TiCoMnO4 (P4122) by ML-r2SCAN+U -> energy separation to the next conduction band of the same spin 0.02 eV
TiSn₃AuS₂O₆ (P1) by ML-DFT-r2SCAN -> highest thickness coupling coefficient k_t² 9.08 %
TbLiSn (Pnma) by ML-DFT-r2SCAN -> formation energy with SOC -0.75 eV atom⁻¹
RbBiSnBr₆ (P312) by ML-r2SCAN+rVV10 shifted to the HSE06 gap -> energy at which direct absorption first reaches 1 per micrometre 3.43 eV
K₃Li₆B₃O₁₀ (P1̄) by ML-DFT-r2SCAN -> C66 26.4 GPa
Sr₃Sn₂O₇ (I4/mmm) by ML-r2SCAN shifted to the HSE06 gap -> energy at which direct absorption first reaches 1 per micrometre 4.54 eV
Ti₄As₃Se (Cmmm) by ML-DFT-r2SCAN -> average acoustic velocity 3.83 km s⁻¹
In0.3125Al0.1875Ga0.5P/Si0.6875Ge0.3125 on Si0.53125Ge0.46875(001) by ML-HSE06 with spin–orbit coupling -> estimated energy gap of Si₀.₆₈₇₅Ge₀.₃₁₂₅ 0.99 eV